tetragonal BaPt3Zn4 intermetallic (No. 123)
functional: ML-r²SCAN
bulk modulus under hydrostatic loading: 91 GPa

monoclinic Sb6N5F (No. 12)
functional: ML-r²SCAN
bulk modulus under hydrostatic loading: 38 GPa

tetragonal WCoRu2 intermetallic (No. 123)
functional: ML-r²SCAN
bulk modulus under hydrostatic loading: 296 GPa

hexagonal Ti2Pd2SnGa intermetallic (No. 187)
functional: ML-r²SCAN
bulk modulus under hydrostatic loading: 136 GPa

V4Ag2PdRhS8 (P3m1)
functional: ML-r²SCAN
bulk modulus under hydrostatic loading: 88 GPa

orthorhombic lithium bifluoride (LiHF2) (No. 58)
functional: ML-r²SCAN
bulk modulus under hydrostatic loading: 41 GPa

orthorhombic HfZr2ZnSc2Al3 (No. 38)
functional: ML-r²SCAN
bulk modulus under hydrostatic loading: 98 GPa

orthorhombic rhodium indium oxide (RhInO3) (No. 33)
functional: ML-r²SCAN
bulk modulus under hydrostatic loading: 204 GPa

monoclinic C20H22Hf2O10S2Zn (No. 12)
functional: ML-r²SCAN+rVV10
bulk modulus under hydrostatic loading: 17 GPa

orthorhombic CaZn4Cu3As42P14 (No. 62)
functional: ML-r²SCAN
bulk modulus under hydrostatic loading: 39 GPa

orthorhombic CaFeOTe (No. 62)
functional: ML-r²SCAN
bulk modulus under hydrostatic loading: 55 GPa

Li2La2Pt3O10 (I4/mmm)
functional: ML-r²SCAN
bulk modulus under hydrostatic loading: 143 GPa

monoclinic Li3BP2O8 (No. 15)
functional: ML-r²SCAN
bulk modulus under hydrostatic loading: 63 GPa

tetragonal CsZn4Pt5 intermetallic (No. 123)
functional: ML-r²SCAN
bulk modulus under hydrostatic loading: 93 GPa

Zr4PdPt3 (Pm)
functional: ML-r²SCAN
bulk modulus under hydrostatic loading: 166 GPa

orthorhombic nickel aluminum germanide (Ni3Al2Ge2) (No. 71)
functional: ML-r²SCAN
bulk modulus under hydrostatic loading: 148 GPa